Surrogate-model predictions

monoclinic ZrO2, Ba on Zr's site next to Lu on Zr's site by surrogate HSE06 → energy gain upon Ba_Zr(+1) + Lu_Zr(-1) → Ba_Zr–Lu_Zr(0) 0.51 eV
beta-SiC, As on C's site next to Be on Si's site by ML-estimated HSE06 → charge-conserving binding energy for As_C(+1) + Be_Si(-2) → As_C–Be_Si(-1) 1.95 eV
zinc-blende GaAs in F-43m, complex of Zr in place of one Ga atom and interstitial Mn by estimated HSE06 → reaction energy gain for Zr_Ga(+1) + Mn_i(0) → Zr_Ga–Mn_i(+1) 0.21 eV
HfZrO4 in Pc, Li_Zr-V_Zr pair, an ordered alloy by ML-estimated HSE06 (remark: shallow levels aren't counted) → transition level above valence band (-5/-7) 2.63 eV
GaSb in F-43m, boron migration by the vacancy mechanism, zinc-blende, on Ga's site, paired with a vacancy of Ga, charge -2 by estimated r2SCAN → migration barrier 2.07 eV
β-Si3N4, nearest-neighbor pair of a silicon vacancy and iron at a silicon site by surrogate HSE06 (remark: shallow levels aren't counted) → depth of the -4/-5 level below the CBM 1.76 eV
α-quartz SiO2 in P3221, O_Si substitutional defect immediately neighbouring a single Se atom replacing O by ML-estimated HSE06 (remark: shallow levels aren't counted) → depth of the -2/-3 level below the CBM 0.08 eV
antiferrodistortive SrTiO3, Ga atom occupying a Sr site beside substitutional Cu on the Sr sublattice by surrogate HSE06 (remark: shallow levels aren't counted) → energy of the +2/+1 transition above the valence band top 0.54 eV